ML-r²SCAN predicts that a-SiO$_{2}$/(Nb,V)O$_{x}$/a-HfO$_{2}$ (Nb:V = 50:50 in the interlayer) (remark: a learned potential made the glass; this method failed a lab check; the HfO2 is largely crystalline) has a V$_{th}$ shift of -0.27 V.

ML-r²SCAN gives Y8WSi7O28 in Cm a bulk modulus B of 143 GPa.

ML-r²SCAN gives Ir$_{3}$Ni$_{3}$V$_{2}$ in Pmmm, No. 47 a plasma energy ħω_p of 3.8 eV.

ML-r²SCAN gives Ag3VTe4 in P-43m an ion-clamped dielectric constant of 8.

ML-r2SCAN with HSE06 band edges gives Th$_\text{P}$ in FeSi$_{4}$BP$_{2}$C$_{4}$ in Cmc2$_{1}$, No. 36 (remark: further charges may be stable) a trap level E$_{t}$ − E$_{v}$ (+1/0) of 0.7 eV.

ML-r2SCAN+rVV10 gives the sodium thioantimonate(010) surface in Pmn2$_{1}$, No. 31 a valence band maximum below the vacuum level of 5.6 eV.

ML-r²SCAN predicts that Hf$_{3}$Cu$_{3}$S$_{8}$ in R-3m, No. 166 has a predicted band gap of 0.0 eV.

ML-r2SCAN+rVV10 gives the ML h-BN/Mo(110) interface an unrelaxed separation energy per unit area of 1.3 J/m2.

ML-r2SCAN+rVV10 gives the (010) surface of FeIn3Te6 in P1 a γ$_{surf}$ of 0.4 J/m2.

ML-r2SCAN+rVV10 with HSE06 band edges gives the ML GeSe/CoSi$_{2}$(111) interface (remark: this method failed a lab check) an n-type Schottky barrier of 1.2 eV.

ML-r²SCAN predicts that the AlGaAg$_{3}$(110) surface in Cmcm, No. 63 has a γ$_{surf}$ of 0.8 J/m2.

ML-r2SCAN+rVV10 gives the ML PtTe$_{2}$/Pd(111) interface an unrelaxed separation energy per unit area of 1.9 J/m2.

ML-r²SCAN predicts that Os$_{12}$Sn$_{12}$Ga$_{32}$SrNa in I4/mmm, No. 139 has a predicted band gap of 0.0 eV.

ML-r²SCAN gives the (110) surface of Pt3Ge in I4/mcm a γ$_{surf}$ of 1.6 J/m2.

ML-r2SCAN+rVV10 with HSE06 band edges gives H vacancy in C3H4AlN2Cl3 in P-6m2 (remark: further charges may be stable) a trap level E$_{t}$ − E$_{v}$ (0/−1) of 3.2 eV.

ML-r2SCAN+rVV10 gives BiBaRb in P4/nmm, No. 129 (at 300 K) a lattice thermal conductivity without isotope scattering of 0.7 W/(m·K).